Surrogate-model predictions

{"formula": "Na(111) covered by Tc(0001)", "xc": "ML-predicted r2SCAN+rVV10", "work of separation [J/m²]": 1.51}